# Predictions of a model fitted to DFT for possibly hypothetical materials (not first-principles results)

ML-r²SCAN+U predicts that Co(SeO4)F [P-1] has a bulk modulus of 49.8 GPa. ML-r²SCAN+rVV10 gives the (011) facet of PbVO₄ [Pmma] a surface energy of 0.53 J/m2. ML-DFT-r2SCAN gives Lu₂MgO₄ [P3̄m1] a shear modulus of 52 GPa. ML-r²SCAN with HSE06 band edges gives ZrPt3 on O-terminated diamond(110) (remark: this method failed a lab check) an electron barrier of 3.58 eV.